# Machine-learning estimates for possibly hypothetical materials (not calculations)

ML-r²SCAN+rVV10 with HSE06 band edges predicts that a P_i center in chalcopyrite cadmium silicon phosphide (remark: further charges may be stable) has an E(+/0) - E_VBM of 0.9 eV.
ML-r²SCAN+rVV10 predicts that KAl(NH2)4 in P4/n has an effective hole mass of 7 m_e.
ML-r²SCAN and r²SCAN+rVV10 gives HfAlCuP2Se9 in Pmc21 a clamped-ion dielectric permittivity ε(∞) of 6.8.
ML-DFT-r2SCAN gives amorphous hafnium aluminum silicon oxynitride (Al/(Hf+Al+Si) = 0.2, Si/(Hf+Al+Si) = 0.14, N/(N+O) = 0.12) (remark: a learned potential made the glass) a DC dielectric constant of 16.
ML-r²SCAN+rVV10 gives a-Ge0.25Sb0.46Se0.29 (remark: a learned potential made the glass) a dens. of 5.5 g cm⁻³.
ML-DFT-r2SCAN predicts that Zr4Pd3Rh in P-1 has a shear modulus of 33 GPa.
ML-r²SCAN+rVV10 predicts that Ba4GaSb4 in P42/nmc has a formation enthalpy of -1.1 eV atom⁻¹.
ML-r²SCAN+rVV10 with HSE06 band edges gives a Ta5N6(0001) (P63/mcm)/SrAgP(0001) (P63/mmc) stack (remark: this method failed a lab check) an n-type Schottky barrier of 0.7 eV.
ML-r²SCAN+rVV10 gives amorphous silicon aluminum zirconium oxynitride (Al/(Si+Al+Zr) = 0.24, Zr/(Si+Al+Zr) = 0.09, N/(N+O) = 0.4) (remark: a learned potential made the glass) a ΔE_f of -2.2 eV atom⁻¹.
ML-RPBE predicts that the (001) UPt5Cd2 surface in P4/mmm has a RPBE ΔE_ads(*H) of -0.1 eV.
ML-r²SCAN+rVV10 gives P-3m1 Sb2Te(0001) on Fm-3m NaF(100) (remark: this method failed a lab check) a work of separation of 0.2 J/m^2.
ML-DFT-r2SCAN gives the (001) surface of Zr2NbCN2 in I4/mmm a work function φ of 2.4 eV.
ML-r²SCAN+rVV10 predicts that Na3Bi2ScSe6 in C2/m (remark: without LO-TO splitting) has an ω_max(Γ) of 227 cm-1.
ML-DFT-r2SCAN gives a-La0.41Sn0.34In0.19Zr0.06O1.7 (remark: a learned potential made the glass) a DC dielectric constant of 19.
ML-DFT-r2SCAN predicts that AuZn2AlS4 in I-42m (at 300 K) has a κ_L (isotopically pure) of 1.9 W/mK.
ML-r²SCAN+rVV10 gives amorphous Ca50Si33Al17 oxide (remark: a learned potential made the glass) a dens. of 2.9 g cm⁻³.